Machine-learning estimates, not calculations

We ran ML-predicted r2SCAN+rVV10 on ThN(111) (Fm-3m)/CdSe(10-10) (P6_3mc) (remark: this method failed a lab check: work of separation) and found that its work of separation is 1.8 J/m².